Estimated by a model fitted to DFT

[ML-estimated HSE] 2H-tungsten disulphide (space group P63/mmc), P replacing W next to Ga replacing W (remark: shallow levels aren't counted): triple acceptor level (2-/3-) above Ev = 1.04 eV
[surrogate HSE] monoclinic zirconium dioxide (space group P21/c), P replacing Zr next to F replacing O (remark: shallow levels aren't counted): transition level (2-/4-) above Ev = 5.06 eV
[surrogate HSE] α-quartz germania (space group P3121), Zn replacing Ge next to Si replacing O (remark: shallow levels aren't counted): transition level (4+/3+) above Ev = 1.63 eV
[ML-estimated HSE] alpha-beryllia, Ga replacing Be next to C replacing Be (remark: shallow levels aren't counted): transition level (3-/5-) above Ev = 9.11 eV
[surrogate HSE] zinc blende Si0.5Ge0.5 (space group F-43m), O at an interstitial site next to Cr at an interstitial site, an ordered alloy (remark: shallow levels aren't counted): double donor level (2+/+) above Ev = 0.14 eV
[ML-predicted HSE] HfO2 (space group Pca21), Nb on Hf's site next to Si on Hf's site (remark: shallow levels aren't counted): transition level (5-/6-) above Ev = 6.06 eV
[surrogate HSE] gallium(III) arsenide (GaAs), Mn at an interstitial site next to Cd replacing Ga (remark: shallow levels aren't counted): donor level (+/0) above Ev = 0.67 eV
[ML-predicted HSE] zirconium orthosilicate (ZrSiO4) (space group I41/amd), K replacing Si next to B replacing Zr (remark: shallow levels aren't counted): double acceptor level (-/2-) above Ev = 2.05 eV
[estimated HSE] MgO (space group Fm-3m), interstitial H next to interstitial Ni (remark: shallow levels aren't counted): transition level (+/-) above Ev = 4.99 eV
[ML-predicted HSE] beta-silicon nitride, Zr replacing Si next to C replacing Si (remark: shallow levels aren't counted): double acceptor level (-/2-) above Ev = 3.86 eV
[surrogate HSE] wurtzite AlN (space group P63mc), I on N's site next to Si on N's site (remark: shallow levels aren't counted): transition level (4+/3+) above Ev = 0.38 eV
[estimated HSE] hafnon (hafnium orthosilicate), vacant Si site next to a vacant O site (remark: shallow levels aren't counted): triple acceptor level (2-/3-) above Ev = 5.49 eV
[ML-predicted HSE] 3C-silicon carbide, vanadium replacing C next to Be replacing Si (remark: shallow levels aren't counted): donor level (+/0) above Ev = 0.59 eV
[surrogate HSE] hexagonal lanthana (space group P-3m1), N at an interstitial site next to Fe replacing La (remark: shallow levels aren't counted): triple donor level (3+/2+) above Ev = 1.41 eV
[estimated HSE] rutile stannic oxide, Mn at an interstitial site next to Si replacing Sn (remark: shallow levels aren't counted): triple donor level (3+/2+) above Ev = 1.43 eV
[ML-estimated HSE] gallium(III) nitride (GaN), Fe at an interstitial site next to Be at an interstitial site (remark: shallow levels aren't counted): donor level (+/0) above Ev = 3.12 eV